A fitted model's guesses

With ML-HSE06, we obtain for the triclinic C12H12I3As2Sb (001) surface [P-1, no. 2] (from the bulk band edges) an electron affinity χ of 2.90 eV.
With ML-r2SCAN+rVV10, we obtain for the orthorhombic CsLa2CuS4 (130) surface [Cmcm, no. 63] (from the bulk band edges) an electron affinity χ of 2.93 eV.
With ML-HSE06, we obtain for the monoclinic Ag2PdCr2S6 (131) surface [C2/m, no. 12] (from the bulk band edges) an electron affinity χ of 4.95 eV.
Calculations on the (11-20) surface of Na2RuO4 [P-62m] (from the bulk band edges) with ML-r2SCAN yield an electron affinity χ of 4.24 eV.
With ML-HSE06, we obtain for the tetragonal NaAuO (100) surface [I4/mmm, no. 139] (from the bulk band edges) an electron affinity χ of 2.35 eV.
With ML-r2SCAN+rVV10, we obtain for the tetragonal CaCdTe2 (001) surface [P-4m2, no. 115] (from the bulk band edges) an electron affinity χ of 3.77 eV.
With ML-HSE06, we obtain for the monoclinic Rb2Ag(SCP)3 (011) surface [P21/c, no. 14] (from the bulk band edges) an electron affinity χ of 1.82 eV.
Calculations on the monoclinic Cu2P2O7 (110) surface [C2/m, no. 12] (from the bulk band edges) with ML-HSE06 yield an electron affinity χ of 4.55 eV.
With ML-r2SCAN, we obtain for the monoclinic Na2Mg3Te4 (010) surface [Pm, no. 6] (from the bulk band edges) an electron affinity χ of 2.52 eV.
With ML-HSE06, we obtain for the (10-10) surface of Cs2S2O6 [P63mc] (from the bulk band edges) an electron affinity χ of 0.13 eV.
With ML-r2SCAN, we obtain for the (011) surface of ScY2TaO7 [Cmcm] (from the bulk band edges) an electron affinity χ of 2.56 eV.
Calculations on the orthorhombic La4O4Se3 (100) surface [Amm2, no. 38] (from the bulk band edges) with ML-HSE06 yield an electron affinity χ of 2.78 eV.